Estimates for ideal, clean interfaces

We ran ML-estimated r2SCAN+rVV10 on CoSi(111) [P213]/Pd2Si(10-10) [P-62m] and found that its W_sep is 3.67 J m-2. We ran ML-estimated r2SCAN+rVV10 on Co2FeGa(100) [Fm-3m]/La2O2S(01-11) [P-3m1] (remark: this method failed a lab check: work of separation) and found that its W_sep is 1.52 J m-2. When Hf5Ge3(10-10) [P63/mcm]/TaNi2(001) [I4/mmm] is calculated with ML-estimated r2SCAN+rVV10, the W_sep is 4.63 J m-2. When YB6(110) [Pm-3m]/GdScO3(001) [Pnma] is calculated with ML-estimated r2SCAN+rVV10 (remark: this method failed a lab check: work of separation), the W_sep is 2.46 J m-2. When F-43m GaN(110) on Fd-3m Si(100) is calculated with ML-estimated r2SCAN+rVV10, the W_sep is 2.4 J m-2. We ran ML-estimated r2SCAN+rVV10 on FeSn(0001) [P6/mmm]/Al2O3(01-12) [R-3c] (remark: this method failed a lab check: work of separation) and found that its W_sep is 1.46 J m-2. When Sc2O2S(0001) [P63/mmc]/ZnTe(100) [F-43m] is calculated with ML-estimated r2SCAN+rVV10, the W_sep is 0.43 J m-2. We ran ML-estimated r2SCAN+rVV10 on a Sb(0001)/CdF2(110) stack (remark: this method failed a lab check: a work of adhesion's change between two substrates) and found that its W_sep is 0.54 J m-2. We ran ML-estimated r2SCAN+rVV10 on P63/mmc Ru(10-10) on P63/mmc Co(10-11) and found that its W_sep is 4.76 J m-2. When an Ir(001)/NaCl(001) stack is calculated with ML-estimated r2SCAN+rVV10 (remark: this method failed a lab check: a work of adhesion's change between two substrates), the W_sep is 0.55 J m-2. We ran ML-estimated r2SCAN+rVV10 on ScSe(100) [Fm-3m]/NiMnSb(110) [F-43m] and found that its W_sep is 1.33 J m-2. When MgMoN2(0001) [P63/mmc]/CsPbF3(100) [Pm-3m] is calculated with ML-estimated r2SCAN+rVV10, the W_sep is 1.82 J m-2. When ErAs(100) [Fm-3m]/Ti5Si4(001) [P41212] is calculated with ML-estimated r2SCAN+rVV10, the W_sep is 1.89 J m-2. We ran ML-estimated r2SCAN+rVV10 on LaZn(110) [Pm-3m]/Ga2O3(01-12) [R-3c] (remark: this method failed a lab check: work of separation) and found that its W_sep is 2.4 J m-2. We ran ML-estimated r2SCAN+rVV10 on HoRh(111) [Pm-3m]/PtTe2(0001) [P-3m1] and found that its W_sep is 2.03 J m-2. When CuAu(001) [P4/mmm]/HfN(100) [Fm-3m] is calculated with ML-estimated r2SCAN+rVV10, the W_sep is 2.48 J m-2.